Estimated by a model fitted to DFT

monoclinic HfO2 (P21/c), nearest-neighbour pair of an extra Cu atom between lattice sites and the Hf vacancy / ML-predicted HSE06 / neutral-state association energy 6.87 eV
bixbyite Y2O3, nearest-neighbour pair of interstitial H and the H_i defect / ML-estimated HSE06 / binding energy with pair and constituents neutral 4.28 eV
α-BeO, La_Be-Li_Be complex / estimated HSE06 / neutral-state association energy 8.26 eV
silicon, Ru at a site normally held by Si in the first coordination shell of O at an interstitial site / surrogate HSE06 / binding energy with the Fermi level at mid-gap 0.31 eV
β-Ga2O3, Ca substituting for Ga paired with a single Na atom replacing Ga at nearest-neighbour distance / estimated HSE06 / binding energy (positive if they attract) (between neutral defects) 1.07 eV
InGaZnO4 (P2/m), Si_In-F_i complex, an ordered alloy / ML-estimated HSE06 / binding energy in the neutral charge state 2.64 eV
monoclinic ZrO2, N occupying one O site as a nearest neighbour of interstitial Fe / estimated HSE06 / reaction energy gain for N_O(-1) + Fe_i(+3) → N_O–Fe_i(+2) 1.56 eV
wurtzite GaN, Mn on Ga's site next to Re on Ga's site / ML-estimated HSE06 / fixed-charge binding energy for Mn_Ga(0) + Re_Ga(+2) → Mn_Ga–Re_Ga(+2) 0.72 eV